Estimated by a model fitted to DFT

Q: What does ML-predicted HSE06 give for a S-on-O substitution neighboring the K interstitial (S_O–K_i) in wurtzite ZnO in #186?
A: The E_bind (Fermi level at the valence band maximum, > 0 is attractive) is -0.07 eV.

Task: estimate the ML-predicted HSE06 result for the Fe interstitial neighboring a native O interstitial (Fe_i–O_i) in ordered Hf0.5Zr0.5O2 in #7 (chemically ordered alloy).
Answer: E_bind (Fermi level at the host's own trapped hole's level, > 0 is attractive) -0.82 eV

Q: What does estimated HSE06 give for substitutional Na neighboring the Cr interstitial (Na_Si–Cr_i) in diamond cubic Si?
A: The E_bind (Na_Si^{-1} + Cr_i^{+1} -> (Na_Si-Cr_i)^{0}, > 0 is attractive) is 1.42 eV.

Task: estimate the ML-HSE06 result for a Te-on-O substitution neighboring the F interstitial (Te_O–F_i) in monoclinic ZrO2 in #14.
Answer: E_bind (Te_O^{0} + F_i^{-1} -> (Te_O-F_i)^{-1}, > 0 is attractive) 0.71 eV

Task: estimate the ML-predicted r2SCAN result for Fe interstitial migration in bixbyite Sc2O3 in #206 (charge state +2).
Answer: migration barrier 1.25 eV

Q: What does ML-predicted HSE06 give for Mo on W's site next to interstitial C in 2H-WS2 in P63/mmc?
A: The E_bind (Mo_W^{0} + C_i^{-1} -> (Mo_W-C_i)^{-1}, > 0 is attractive) is 0.3 eV.

Task: estimate the ML-estimated HSE06 result for a Fe-on-Ga substitution neighboring a Nb-on-Ga substitution (FeGa–NbGa) in zinc-blende GaP in #216.
Answer: E_bind (neutral pair from neutral constituents, > 0 is attractive) 0.78 eV

Q: What does ML-HSE06 give for an In-on-La substitution neighboring the Be interstitial (In_La–Be_i) in A-type La2O3 (remark: shallow levels aren't counted)?
A: The (0/-2) level relative to the valence band maximum is 4.72 eV.